Compound & Space group & System & Functional & Predicted surface gap [eV] \\
\hline
Sc$_2$SnS$_3$O$_8$ & Cc & (101) surface & ML-r2SCAN & 2.95 \\
Ra$_2$Bi$_2$O$_2$Se$_3$ & C2/m & (010) surface & ML-r2SCAN+rVV10 & 1.53 \\